ML estimates.

| Crystal | Symmetry | Functional | Result |
|---|---|---|---|
| FrAgThS3 | Cmcm | ML-r2SCAN meta-GGA | ion-clamped dielectric constant (r²SCAN) 5.06 |
| Cs2TeO2Br4 | P21/c | ML-r2SCAN and r2SCAN+rVV10 | electronic dielectric constant 3.25 |
| CsSnBrF2 | Cm | ML-HSE06 hybrid DFT | electronic dielectric constant 3.00 |
| ScO(NO3) | Pcca | ML-HSE06 hybrid DFT | electronic dielectric constant 3.11 |
| AgMg2TlS4 | I-42m | ML-HSE06 hybrid DFT | electronic dielectric constant 5.16 |
| BaZnCl2F2 | Cmc21 | ML-HSE06, on the structure from r2SCAN | ε∞ (HSE06) 2.72 |
| BiAlTiO5 | Pbam | ML-r2SCAN meta-GGA | electronic dielectric constant 5.40 |
| CoZr7O16 | P2/c | ML-HSE06 hybrid DFT | electronic dielectric constant 5.05 |
| CsSnBi | Pnma | ML-HSE06 hybrid DFT | electronic dielectric constant 7.49 |
| MgSnP2 | P-4m2 | ML-r2SCAN meta-GGA | ion-clamped dielectric constant (r²SCAN) 8.3 |
| Y4Nb3Ga3O18 | P-1 | ML-HSE06 hybrid DFT | electronic dielectric constant 4.31 |
| NdAlO3 | Pnma | ML-r2SCAN meta-GGA | ion-clamped dielectric constant (r²SCAN) 4.18 |
| CsNa2SbS4 | I-42m | ML-HSE06 hybrid DFT | electronic dielectric constant 3.62 |
| LiSmZrO4 | P-3m1 | ML-r2SCAN meta-GGA | electronic dielectric constant 4.01 |
| Ca(BF4)2 | P21/c | ML-HSE06 hybrid DFT | electronic dielectric constant 1.86 |
| LaTeO4F | C2/m | ML-r2SCAN meta-GGA | ion-clamped dielectric constant (r²SCAN) 2.82 |
| RaAlF5 | P212121 | ML-r2SCAN meta-GGA | electronic dielectric constant 2.25 |
| ErHfV6F33 | P-1 | ML-HSE06 hybrid DFT | electronic dielectric constant 2.43 |
| Mn2Zn2Cr2InO10 | P-1 | ML-r2SCAN+U and HSE06 | electronic dielectric constant 4.77 |
| WMo3Se2S6 | P-6m2 | ML-r2SCAN and r2SCAN+rVV10 | electronic dielectric constant 11.9 |
| BiGa3Nb12O36 | Cm | ML-PBEsol+U, on the structure from r2SCAN+U | electronic dielectric constant 5.51 |
| Gd2Ge2O7 | P-1 | ML-HSE06 hybrid DFT | electronic dielectric constant 3.49 |
| C6H4BrNO2Pb | C2/c | ML-r2SCAN meta-GGA | electronic dielectric constant 3.49 |
| Ba7Zr(BO3)6 | P1 | ML-r2SCAN meta-GGA | electronic dielectric constant 3.13 |
| Ti6Si2GeO18 | P21/c | ML-HSE06 hybrid DFT | electronic dielectric constant 4.90 |
| LuFe3O6 | Pnma | ML-HSE06, on the structure from r2SCAN | ε∞ (HSE06) 5.51 |
| Ba2AlO4 | P21/c | ML-r2SCAN+U and HSE06 | electronic dielectric constant 3.24 |
| NaZn2InN4 | Pmn21 | ML-r2SCAN meta-GGA | ion-clamped dielectric constant (r²SCAN) 6.36 |
| NiGaF5 | P21212 | ML-r2SCAN+U and HSE06 | electronic dielectric constant 2.27 |
| CaSi2S5 | P1 | ML-r2SCAN meta-GGA | ion-clamped dielectric constant (r²SCAN) 4.76 |
| TbTmBi4Br2O8 | P1 | ML-HSE06 hybrid DFT | electronic dielectric constant 5.06 |
| BaIn2Ge2O8 | P-3 | ML-r2SCAN meta-GGA | electronic dielectric constant 2.94 |